# Neural-network predictions (not calculations)

Q: What does ML-HSE06 with spin-orbit coupling where it matters, averaged at 300 K, over all directions give for triclinic Li₂HoAlCd₂P₄ (P1)?
A: The HSE06 mean hole effective mass mh* is 0.44 m_e.